According to ML-r2SCAN meta-GGA, Zr<sub>9</sub>Mo<sub>7</sub>C<sub>24</sub> [Amm2, No. 38] has an estimated electronic band gap of 0.00 eV.
At the ML-r2SCAN+rVV10 level, a single manganese impurity atom in C (carbon) [P6<sub>3</sub>/mmc, No. 194] shows a solution energy E<sub>sol</sub> (elemental solute reference) of 5.04 eV.